Estimated by a model fitted to DFT

ML-estimated HSE06 run on cubic diamond (carbon), Si_C-Sn_C (remark: shallow levels aren't counted) finished: (+1/0) charge transition level above the VBM = 1.18 eV
estimated HSE06 run on ZrSiO4 (space group I41/amd), As on Zr's site next to La on Si's site (remark: shallow levels aren't counted) finished: (-2/-4) charge transition level above the VBM = 6.05 eV
estimated HSE06 run on hexagonal lanthanum sesquioxide, C_i-Co_i (remark: shallow levels aren't counted) finished: (+1/-1) charge transition level above the VBM = 3.42 eV
ML-estimated HSE06 run on monoclinic hafnium(IV) oxide (space group P2_1/c), Te_O-Zr_Hf (remark: shallow levels aren't counted) finished: (+2/0) charge transition level above the VBM = 2.01 eV
ML-estimated HSE06 run on MgO (space group Fm-3m), C on O's site next to Sc on Mg's site (remark: shallow levels aren't counted) finished: (+3/+2) charge transition level above the VBM = 1.72 eV
ML-HSE06 run on indium gallium zinc oxide (space group P2/m), Ti_Ga-V_Zn, alloy in an ordered configuration (remark: shallow levels aren't counted) finished: (+1/-1) charge transition level above the VBM = 0.81 eV
ML-estimated HSE06 run on 4H-carborundum (space group P6_3mc), B_Si-N_i (remark: shallow levels aren't counted) finished: (+1/0) charge transition level above the VBM = 0.85 eV
ML-predicted HSE06 run on ordered Hf0.5Zr0.5O2 (space group Pc), Mn_Zr-Si_Hf, alloy in an ordered configuration (remark: shallow levels aren't counted) finished: (-4/-5) charge transition level above the VBM = 5.58 eV
ML-HSE06 run on h-boron nitride (space group P6_3/mmc), S_N-Ta_B (remark: shallow levels aren't counted) finished: (0/-1) charge transition level above the VBM = 3.91 eV
estimated HSE06 run on monoclinic zirconium(IV) oxide, Fe_Zr-Nb_Zr (remark: shallow levels aren't counted) finished: (+1/0) charge transition level above the VBM = 1.07 eV
estimated HSE06 run on ZB gallium monoarsenide, F_As-Sn_Ga (remark: shallow levels aren't counted) finished: (+3/+1) charge transition level above the VBM = 0.05 eV
ML-estimated HSE06 run on alpha-Al2O3 (space group R-3c), Fe on Al's site next to Li on Al's site (remark: shallow levels aren't counted) finished: (+1/0) charge transition level above the VBM = 0.67 eV
ML-estimated HSE06 run on 2H-tungsten(IV) selenide (space group P6_3/mmc), La_W-Mo_W (remark: shallow levels aren't counted) finished: (-1/-2) charge transition level above the VBM = 1.01 eV
ML-estimated HSE06 run on elemental silicon-I, Li_Si-Se_Si (remark: shallow levels aren't counted) finished: (+1/0) charge transition level above the VBM = 0.73 eV
surrogate HSE06 run on wurtzite gallium mononitride, N_Ga-Sn_Ga (remark: shallow levels aren't counted) finished: (+1/0) charge transition level above the VBM = 2.27 eV
surrogate HSE06 run on beta-gallium sesquioxide (space group C2/m), S_O-Ni_i (remark: shallow levels aren't counted) finished: (+4/+2) charge transition level above the VBM = 1.04 eV
surrogate HSE06 run on tetragonal SrTiO3 (space group I4/mcm), Y on Sr's site next to a vacancy of Sr (remark: shallow levels aren't counted) finished: (+1/-1) charge transition level above the VBM = 0.65 eV
estimated HSE06 run on sinoite (disilicon dinitride oxide), Ni_Si-K_i (remark: shallow levels aren't counted) finished: (-1/-2) charge transition level above the VBM = 5.94 eV
ML-predicted HSE06 run on beta-Si3N4 (space group P63/m), Mn on Si's site next to interstitial Be (remark: shallow levels aren't counted) finished: (0/-2) charge transition level above the VBM = 4.81 eV
ML-predicted HSE06 run on wurtzite aluminium nitride (space group P6_3mc), substitutional oxygen impurity at the nitrogen site adjacent to vanadium in an interstitial position (remark: shallow levels aren't counted) finished: (+1/0) charge transition level above the VBM = 4.33 eV
ML-HSE06 run on zinc-blende GaP (space group F-43m), C on P's site next to K on Ga's site (remark: shallow levels aren't counted) finished: (0/-1) charge transition level above the VBM = 0.33 eV
ML-estimated HSE06 run on argutite (germanium(IV) oxide), La_Ge-Mn_Ge (remark: shallow levels aren't counted) finished: (+1/0) charge transition level above the VBM = 0.83 eV
surrogate HSE06 run on alpha-quartz SiO2 (space group P3221), Al on Si's site next to a vacancy of Si (remark: shallow levels aren't counted) finished: (0/-1) charge transition level above the VBM = 2.16 eV
ML-predicted HSE06 run on rhombohedral perovskite lanthanum aluminium oxide, Nb_La-V_Al (remark: shallow levels aren't counted) finished: (+2/-1) charge transition level above the VBM = 0.84 eV